# ML estimates for possibly hypothetical materials (not calculations)

## interface of Si with In0.1875Al0.8125As0.8125P0.1875 on Si0.5Ge0.5(001)
ML-HSE06+SOC results
remark: this method failed a lab check
VBO (Si relative to In0.1875Al0.8125As0.8125P0.1875): 0.16 eV

## rock-salt NaI, (100) facet
ML-r2SCAN+rVV10 results
ionization potential: 6.21 eV

## Sr3Zr3As6Pt6Rh (P21/c)
ML-r2SCAN results
ωp: 2.13 eV

## crystalline Be3Ta on amorphous HfO2
ML-r2SCAN results
remark: a learned potential made the glass
work of separation W_sep without relaxation: 3.40 J m⁻²

## CaPdPt2 (R-3m)
ML-r2SCAN results
bulk modulus B: 151 GPa

## zinc gallium titanium oxide glass (Zn0.55Ga0.25Ti0.2O1.325)
ML-r2SCAN results
remark: a learned potential made the glass
zero-frequency dielectric constant: 15.2

## MoZr2Si (F-43m), (110) facet
ML-r2SCAN results
surface energy: 1.48 J m⁻²

## GaNdSrO4 (Pna21), Va_Nd
ML-HSE06 results
remark: further charges may be stable; 4f levels left out
(+1/0) level relative to the valence band maximum: 1.02 eV

## AuSiAs (C2)
ML-r2SCAN results
predicted electronic band gap: 0.49 eV

## yttrium germanium boron oxide glass (Y0.7Ge0.23B0.07O1.615)
ML-r2SCAN with HSE06's shift results
remark: a learned potential made the glass; this method failed a lab check
predicted Tauc bandgap Eg: 5.22 eV

## Hg2ZrBa7Cs2F24 (R-3m)
ML-r2SCAN and HSE06 results
ion-clamped dielectric constant: 2.33

## PtCdBr5 (C2/c), (010) facet
ML-r2SCAN+rVV10 results
surface energy: 0.17 J m⁻²

## In4SrRa5O12 (Cmmm), (010) facet
ML-r2SCAN results
ionization potential: 3.88 eV

## PuTe2O8 (C2/m), temperature: 300
ML-r2SCAN+rVV10 results
κL (avg., isotopically pure, 300 K, r2SCAN-BTE): 8.4 W/(m·K)

## Al(001)–Pb-terminated PbTiO3(100) interface
ML-r2SCAN+rVV10 with HSE06 band edges results
Ec − EF at the interface: 0.89 eV

## YTmO3 (Pnma), temperature: 300 K
ML-r2SCAN+U results
isotopically pure κph: 1.87 W/(m·K)

## SnLaGe (P-62c)
ML-r2SCAN+rVV10 results
rigidity modulus: 29.1 GPa

## interface of MgTe0.5S0.5 with InSb0.3125As0.6875 on GaSb(001)
ML-HSE06+SOC results
remark: this method failed a lab check
VBO (MgS0.5Te0.5 relative to InAs0.6875Sb0.3125): -1.31 eV

## Mg7Ba2 (R-3m)
ML-PBEsol+SOC results
electron-phonon resistivity at 300 K: 65 micro-ohm cm

## MnSe6O6N2H6S2Br6 (P-1)
ML-r2SCAN+U+rVV10 results
mh*: 7.0 m_0

## cation-ordered rock-salt NbLi3O4
ML-r2SCAN+U results
bulk modulus B: 100 GPa

## ZrNaCs2Cl6 (Fm-3m)
ML-HSE06 results
predicted electronic band gap: 1.46 eV

## Ir2Si on N-terminated diamond(110)
ML-r2SCAN with HSE06 band edges results
remark: this method failed a lab check
Ec − EF at the interface: 2.59 eV

## BiAl2Nb2Te2 (R-3m)
ML-r2SCAN results
electron-phonon resistivity at 300 K: 76 micro-ohm cm